Estimates, from a fitted model

For each compound: ML-estimated heat conductivity [W/(m K)]; ML-estimated indentation hardness [GPa]; ML-estimated modulus of elasticity [GPa]; ML-estimated formation enthalpy [eV/atom]; ML-estimated volume per atom [Å³]
CdFe4In4S: 4.0 3.0 99 -0.09 17.82
Sc0.39Al0.61N: 11 15 240 -1.80 11.25
Sn0.27Ge0.73: 7.4 4.9 88 0.03 25.4
Zn0.93Mn0.07Se: 6.0 1.5 70 -0.85 22.9
Ag3GeP7: 1.6 5.2 95 -0.09 19.36
K3Bi2I6Cl3: 0.28 0.54 17.6 -1.12 39.1
CuTe6V2: 2.3 1.9 42.5 -0.31 25.0
SnHgS2: 1.7 1.0 35.7 -0.37 24.3
La4MgNi: 0.75 1.7 41.5 -0.21 30.4
KYTi2O6: 2.9 8 241 -3.35 11.85
AgO2Sb: 1.3 2.1 45.3 -0.99 16.15
KS2V [R3m]: 2.6 2.7 76 -1.28 20.7
GeSb2Zn: 7.4 4.0 72 -0.08 28.1
NH9MnC2O4Cl2: 1.3 1.1 25.4 -0.89 10.70
KSe2Tb [P6_3/mmc]: 2.6 1.6 60 -2.00 29.0
CdCoF4: 2.4 2.2 86 -2.34 12.63
EuLiP0.75Sb0.25: 2.3 3.4 78 -1.17 23.0
TaAsTe: 6.0 5.4 141 -0.46 21.7
germylene: 7.9 1.6 22.4 0.15 14.25
Ir3K2O10Ti: 2.4 8 142 -1.53 13.52
Pb(HO)2: 2.2 1.6 29.8 -1.02 12.74
C3Lu2O9 [I2_13]: 3.9 4.4 79 -2.42 13.18
H24K6MnNa2O36S6: 1.2 1.2 28.2 -1.50 11.45
K2NiSe2: 1.5 1.3 29.9 -0.95 27.9